Machine-learning estimates (not simulated directly):

[ML-r2SCAN] La2Ni4GeSn3 (P4/mmm): Drude plasma frequency = 4.3 eV
[ML-PBEsol] AuP2Zr6 (C2221, orthorhombic): predicted energy gap = 0.0 eV
[ML-r2SCAN] wolfram, dilute Te impurity: solution energy relative to the elemental solute = 3.3 eV
[ML-HSE06] Y6WO12 (R-3), (21-34) surface, from the bulk band edges: VBM depth below vacuum = 6.4 eV
[ML-r2SCAN] Ni7Sn(11-22) surface (P-6m2, hexagonal): E_vac − E_F = 4.5 eV
[ML-r2SCAN with HSE06's shift] amorphous Si56Zr44 oxide (remark: a learned potential made the glass; this method failed a lab check): predicted Tauc bandgap E_g = 5.7 eV
[ML-r2SCAN+rVV10] AgBaBiTe3 (P21/m, monoclinic): effective hole mass = 0.9 m₀
[ML-HSE06 with spin–orbit coupling] interface of AlGaP (Al content 81.25%) with AlGaAs (Al content 18.75%), strained to GaAs (001) (remark: this method failed a lab check): E_c(Al0.1875Ga0.8125As) - E_c(Al0.8125Ga0.1875P) = 0.4 eV
[ML-r2SCAN] MoSn2Ti5 (Fm-3m, cubic): predicted energy gap = 0.0 eV
[ML-r2SCAN+rVV10] Rb3Se2TaTe2 (Pnma, orthorhombic): modulus of rigidity = 7 GPa
[ML-r2SCAN] GaPd5Sc(001) surface (P4/mmm, tetragonal): E_vac − E_F = 4.6 eV
[ML-r2SCAN] TiZn(112) surface (I41/amd, tetragonal): E_vac − E_F = 4.1 eV
[ML-r2SCAN+rVV10] ZnCd3Se2S2 (Cc): modulus of rigidity = 18 GPa
[ML-r2SCAN] Ti2AlN in contact with ZnTe(110): γ_int = -0.1 J/m2
[ML-r2SCANh] GeO4Zn3 (P212121, orthorhombic): predicted energy gap = 2.9 eV
[an ML model of a dielectric-dependent hybrid with spin–orbit coupling] interface of β-AlGaO3 with β-Al0.75In0.25GaO3, strained to β-Al0.5Ga1.5O3 (010) (remark: this method failed a lab check): E_c(β-Al0.75In0.25GaO3) - E_c(β-AlGaO3) = -0.6 eV